Estimated by a model fitted to DFT

estimated r2SCAN+rVV10 run on ScRh3(100) (Pm-3m)/RbBr(100) (Fm-3m) stack (remark: this method failed a lab check: work of separation) finished: work of separation = 0.54 J/m²
estimated r2SCAN+rVV10 run on film of Hf(0001) on Ta-terminated Ta2B(001) (remark: this method has passed no lab check, and failed one on pairs that react) finished: work of separation = 4.14 J/m²
estimated r2SCAN+rVV10 run on CaAg(010) (Cmcm)/MoTe2(001) (P2_1/m) stack finished: work of separation = 1.13 J/m²
estimated r2SCAN+rVV10 run on Pd(110) (Fm-3m)/PtSe2(0001) (P-3m1) stack finished: work of separation = 1.71 J/m²
estimated r2SCAN+rVV10 run on Pd4Se(100) (P-42_1c)/Ga2O3(100) (C2/m) stack (remark: this method failed a lab check: work of separation) finished: work of separation = 1.13 J/m²
estimated r2SCAN+rVV10 run on Co2MnAl(111) (Fm-3m)/NiSb(0001) (P6_3/mmc) stack finished: work of separation = 4.83 J/m²
estimated r2SCAN+rVV10 run on HfW2(111) (Fd-3m)/Ir2P(111) (Fm-3m) stack finished: work of separation = 5.11 J/m²
estimated r2SCAN+rVV10 run on Nb3Ge(110) (Pm-3n)/TiTc(110) (Pm-3m) stack finished: work of separation = 4.87 J/m²